Estimated by a model fitted to DFT

{"formula": "Ru2B3(10-12) deposited on Ti2N(110)", "xc": "ML-predicted r2SCAN+rVV10", "ideal work of separation [J/m^2]": 5.27}
{"formula": "Sc5Si3(10-10) deposited on Ca(110)", "xc": "ML-predicted r2SCAN+rVV10", "ideal work of separation [J/m^2]": 1.55}